At the ML model of a dielectric-dependent hybrid with spin–orbit coupling level, the interface of β-In0.25Ga1.75O3 with β-Al1.5Ga0.5O3 grown on β-Al0.25Ga1.75O3(−201) (remark: this method failed a lab check) shows a valence band offset (first layer relative to the second layer) of 0.52 eV.
At the ML model of a dielectric-dependent hybrid with spin–orbit coupling level, AgTaO3/SrZr0.5Sn0.5O3 on KTaO3(001) (remark: this method failed a lab check) shows a valence band offset (first layer relative to the second layer) of 1.21 eV.
At the ML model of a dielectric-dependent hybrid with spin–orbit coupling level, CaHfO3/PbZr0.5Ti0.5O3 on SrTiO3(001) (remark: this method failed a lab check) shows a valence band offset (first layer relative to the second layer) of -1.34 eV.
At the ML model of a dielectric-dependent hybrid with spin–orbit coupling level, the interface of β-In0.25Ga1.75O3 with β-Al1.25In0.5Ga0.25O3 grown on β-Al0.75In0.25GaO3(001) (remark: this method failed a lab check) shows a valence band offset (first layer relative to the second layer) of 0.13 eV.